Rough figures, taken from calculations and perturbed at random

| Compound | Symmetry | Case | Method | Em (3D) [eV] |
|---|---|---|---|---|
| In2O3 | Ia-3, cubic | K_i migration, bixbyite, 1+ charge state | approximate DFT (r2SCAN) | 1.79 |